| Crystal | Space group | Theory | Remark | Result |
|---|---|---|---|---|
| Nb9AsIr15Rh7 | C2 | ML-r2SCAN | - | predicted band gap E$_{g}$ 0.00 eV |
| Si(001)–IrGa interface, with segregated Te | - | ML-r²SCAN with HSE06 band edges | this method failed a lab check | barrier height Φ$_{Bn}$ 0.42 eV |